ML estimates (not simulated directly):

When La₀.₆₃Y₀.₂₉Si₀.₀₈O₁.₅₄ glass is calculated with ML-HSE (remark: a learned potential made the glass), the predicted E_gap (incl. tail states) is 4.86 eV. We ran ML-r2SCAN+rVV10 with HSE06 band edges on the PtTe–ML BiOBr interface (remark: this method failed a lab check) and found that its n-SBH is -0.04 eV. When a native aluminum interstitial in K₂NaAlH₆ (R3̄m) is calculated with ML-r2SCAN with HSE06 band edges (remark: further charges may be stable), the (+/0) thermodynamic transition level above the valence band edge is 2.98 eV. When MnNb2Zn2Ni7O16 (R3m) is calculated with ML-r2SCAN+U, the predicted energy band gap is 1.30 eV. We ran ML-r2SCAN+rVV10 on paired Fr-on-Ga and Ga-on-Fr antisites in Fr₃GaS₃ (P2₁3) (charge: 0) and found that its energy cost of swapping two nearby atoms is 2.72 eV. We ran ML-r2SCAN with HSE06 band edges on chlorine substituting for oxygen in Ba₂InSbO₆ (R3̄) (in the growth limit that most favours this defect) (remark: further charges may be stable) and found that its energy of defect formation with the Fermi level at the gap centre is 1.70 eV. We ran an ML model of a dielectric-dependent hybrid with spin–orbit coupling on Y0.5Bi0.5LuO3/BaSnO3 on BaZrO3(001) (remark: this method failed a lab check) and found that its barrier height for electrons going from Y₀.₅Bi₀.₅LuO₃ to BaSnO₃ is -2.64 eV. We ran ML-r²SCAN on W2Si3O12 (C2/c) and found that its high-frequency dielectric constant ε∞ (r2SCAN) is 3.45. When I41md NbP(001) on R-3m KYS2(10-14) is calculated with ML-r2SCAN+rVV10 with HSE06 band edges (remark: this method failed a lab check), the n-SBH is 0.53 eV. When SmH₃(0001) surface (P6₃/mmc) (from the bulk band edges) is calculated with ML-r²SCAN (remark: 4f levels left out), the IP is 4.26 eV. We ran ML-r²SCAN on a neutral missing tellurium atom in Li₂YBiTe (P3̄m1) (under tellurium-rich conditions) and found that its formation enthalpy is 4.25 eV. We ran ML-r²SCAN on gallium aluminum oxynitride glass (Al/(Ga+Al) = 0.06, N/(N+O) = 0.14) (remark: a learned potential made the glass) and found that its predicted E_gap (incl. tail states) is 2.67 eV. When the (010) surface of SrLuSiO4 (Pnma) is calculated with ML-r²SCAN, the IP is 3.03 eV. We ran ML-r2SCAN+U on NaYFeWO₆ (P2₁) and found that its electron effective mass is 7.9 m_0. When YCrF6 (R-3) is calculated with ML-r2SCAN, quasi-harmonic to first order, the r2SCAN-calculated average linear thermal expansivity at T = 300 K is 21.6 ppm/K. When Nb₃B₄(101) (Immm) on top of AlWO₄(201̄) (C2/m) is calculated with ML-r2SCAN+rVV10 with HSE06 band edges (remark: this method failed a lab check), the n-SBH is 0.38 eV. We ran ML-r2SCAN+rVV10 on C2ClF2Br3 (C2/c) and found that its mh* is 5.0 m_0. We ran ML-r²SCAN on LaCuTeSe (P2₁/c) and found that its electronic part of the relative permittivity (εel) is 11.7. When Au3Cr on amorphous ZrO2 is calculated with ML-r²SCAN (remark: a learned potential made the glass; this method failed a lab check), the effective work function is 4.43 eV. We ran ML-r2SCAN+rVV10 on Sr₂Bi₂Sb₄Se₅S₆ (I4₁/a) and found that its mh* is 1.20 m_0. We ran an ML model of the study of a defect (r2SCAN+rVV10, against HSE06's band edges) on lithium substituting for magnesium in Mg₃RuI₈ (P6₃mc) (remark: further charges may be stable) and found that its energy of formation of the defect with the Fermi energy at the gap centre, in the growth limit that favours it is -0.49 eV. We ran ML-r2SCAN on a learned potential's paths on phosphorus vacancy diffusion in Hf₂RuP₂ (P4/mnc) (path: the easiest) and found that its migration energy barrier is 1.72 eV. When bilayer Mg₂Tl₂Te₅ is calculated with ML-r2SCAN+rVV10 (remark: this method failed a lab check), the work of separation is 0.292 J/m². We ran ML-HSE on holmium substituting for calcium in SrCa₂O₃ (P3̄m1) (remark: further charges may be stable; 4f levels left out) and found that its (0/-) thermodynamic transition level above the valence band edge is 5.21 eV. We ran ML-r2SCAN with HSE06 band edges on TiB on Si(111), with segregated S (remark: this method failed a lab check) and found that its n-SBH is 0.40 eV. We ran ML-GGA-PBEsol on Mg₂Zr₃Zn₂ (I4/mmm) and found that its bulk modulus is 74 GPa. When Se on As's site in As2O5Te (C2/c) is calculated with an ML model of the study of a defect (r2SCAN+rVV10, against HSE06's band edges) (remark: further charges may be stable), the energy of formation of the defect with the Fermi energy at the gap centre, in the growth limit that favours it is 1.22 eV. When PbTiO3/BiInO3 on PbHfO3(001) is calculated with an ML model of a dielectric-dependent hybrid with spin–orbit coupling (remark: this method failed a lab check), the barrier height for electrons going from PbTiO₃ to BiInO₃ is 0.87 eV. When MnAc₆O₁₆ (P2/m) is calculated with ML-r2SCAN+U, the bulk modulus is 115 GPa. We ran ML-r²SCAN on Al₃Sn₂F₁₇ (C2/c) and found that its mean κ_lat at 300 K with no phonon–isotope scattering (r2SCAN phonon BTE) is 3.4 W/mK. When the KSbO₃/NaSbO₃ interface, (001) orientation, at the in-plane lattice constant of SrTiO₃ is calculated with an ML model of a dielectric-dependent hybrid with spin–orbit coupling (remark: this method failed a lab check), the barrier height for electrons going from KSbO₃ to NaSbO₃ is 1.52 eV. We ran ML-HSE06 with spin–orbit coupling on the Al₀.₆₈₇₅Ga₀.₃₁₂₅As₀.₁₂₅P₀.₈₇₅/AlP interface, (110) orientation, at the in-plane lattice constant of ZnSe (remark: this method failed a lab check) and found that its barrier height for holes going from Al₀.₆₈₇₅Ga₀.₃₁₂₅As₀.₁₂₅P₀.₈₇₅ to AlP is 0.25 eV.